ML-r2SCAN+rVV10 predicts that Tl₃As₂Br₉ in Cm has a mean electron mass of 0.47 electron masses.

ML-r2SCAN predicts that amorphous Ta-Al-Si-O (cation ratio Ta:Al:Si = 45:35:20) (remark: a learned potential made the glass) has a predicted gap with tail states of 3.75 eV.

ML-r2SCAN+rVV10 predicts that Pt(001)/TaN-ended Ta₂N(112̄1) (remark: this method failed a lab check) has a work of separation of 5.19 J/m².

ML-r2SCAN predicts that RuIr₃O₈ in Immm has a mean linear thermal expansion at 300 K of 3.5 ppm/K.

ML-r2SCAN predicts that Al₃ZnPd₂ (101̄8) in P3̄m1 has a work function of 4.47 eV.

ML-r2SCAN with HSE06 band edges predicts that a H interstitial defect (Hᵢ) in RhAs₂ in P2₁/c (under the most favorable growth conditions for the defect) (remark: further charges may be stable) has a formation energy with Fermi level in mid gap of 1.58 eV.

ML-r2SCAN+U gives Ni₂MoO₆ in P1̄ a mean electron mass of 5.0 electron masses.

ML-r2SCAN with hybrid band edges predicts that the amorphous Be₀.₈Y₀.₂O₁.₁/GaAs insulator-semiconductor interface (remark: a learned potential made the glass; this method failed a lab check) has an electron barrier of 2.79 eV.